Estimates, from a fitted model

compound | ML-estimated photoelectric threshold [electron-volts]
cadmium tin sulfide Cd8Sn4S15 = 6.6
gadolinium sulfide Gd15S22 = 6.5
zirconium iodide ZrI4 [I41/amd, #141] = 6.5
Ce0.2Cu1.11Sb0.8As2 [P4/nmm, #129] = 5.0
CH6NGeI3 = 5.5
BaCuGeI = 4.3
PH5S5Cu = 5.7
ZrS1.62Se0.38 = 6.8
CdZn4Ti6S6I4N6 = 6.1
Ge1.8Sn0.2SeS = 5.4
SnH6CNF3 = 7.4
magnesium silver antimonide Mg2.98Ag0.02Sb2 = 4.6
Sc12B2Se9N8 = 5.7
CoAsO3 = 6.7
RbNa2Ca6Zn3N7 = 2.5
Cu1.78Se0.7Tm0.3 = 4.9
BaSrSeF = 3.9
H8C2AuBrN4O2 [C2/c, #15] = 7.2
erbium iron oxide Er3Fe5O12 = 6.1
Bi2Li8O7 = 5.3
ZrS0.51Se1.49 = 6.4
AgAsI4 = 6.0
KTlF4 = 9.5
potassium scandium chloride K3ScCl6 [Fm-3m, #225] = 7.3